Surrogate-model predictions for possibly hypothetical materials:

- Lu3GdO6 (space group Pm), Lu vacancy, in the growth that favours it most: ML-r2SCAN with HSE06 band edges (remark: further charges may be stable) defect formation energy of the +2 charge state for EF at the valence band edge 3.93 eV
- rhombohedral Bi2 Co1 In1 O6 (space group R3): ML-DFT-r2SCAN hole effective mass in the ab plane 3.5 mₑ
- K3LuAs2O8 (space group P-3m1): ML-r2SCAN shifted to the HSE06 gap refractive index for 589 nm light polarised parallel to the c-axis 1.69
- monoclinic As2 S2 Sr5 (space group P21/c), point defect V_Sr^0, Sr-rich conditions: ML-r2SCAN+rVV10 formation energy before geometry optimization 4.80 eV
- monoclinic H3 O8 Ti1 Y3 (space group P21/m): ML-DFT-HSE06 birefringence δ 0.039
- monoclinic O12 Ra2 Si3 Sr4 (space group C2/c): ML-DFT-r2SCAN IIR of the strongest band 1850 km/mol
- tetragonal Al1 Si2 Ta5 (space group I4/mcm): ML-DFT-r2SCAN average imaginary part of the interband relative permittivity (800–2500 nm) 42.4
- SrCa3Np2Ti8Zn3Te6 (space group I4/mmm): ML-DFT-PBEsol modulus of elasticity in tension 86 GPa
- hexagonal Al6 Pd1 Sc5 V8 (space group P63/mcm): ML-DFT-r2SCAN average sound velocity 3.94 km s⁻¹
- orthorhombic Ba1 F7 Mg2 (space group Cmmm): ML-r2SCAN shifted to the HSE06 gap estimated absorption onset relative to the band gap 0.038 eV
- orthorhombic Al1 Rh2 Y2 (space group Immm): ML-DFT-r2SCAN reflectance (λ = 633 nm) 48.8 %
- hexagonal Ba2 Cu1 Zn1 (space group P63/mmc): ML-r2SCAN+rVV10 absorptance averaged over the solar spectrum in the opaque limit 34.4 %
- tetragonal Ca1 Ir2 Sn2 (space group P4/nmm): ML-DFT-r2SCAN dip reflectivity R_dip 46.2 %
- triclinic Ir1 La16 Li7 O48 Re8 (space group P-1), for T = 300 K: ML-DFT-r2SCAN median heat-carrier speed 2.56 km s⁻¹
- orthorhombic As3 S1 (space group Pmm2): ML-DFT-r2SCAN maximum plasma frequency 7.67 eV
- NaErO2 (space group R-3m): ML-DFT-r2SCAN formation energy with SOC -3.11 eV per atom